Properties predicted by machine learning (not first-principles results).

[ML-r²SCAN+U] CaMn₂F₆ (P3̄1m, No. 162): hole eff. mass = 13 m0
[ML-r²SCAN+rVV10] Sr₂Pd₃Bi₅ (Ibam, No. 72): plasma frequency ωp = 2.9 eV
[ML-r2SCAN meta-GGA] Gd3Y13O24 (C2): optical dielectric constant = 3.8
[ML-r²SCAN+rVV10] ordered Sr₀.₅Ca₀.₅Bi (P4/mmm, No. 123): estimated VBM–CBM gap = 0.0 eV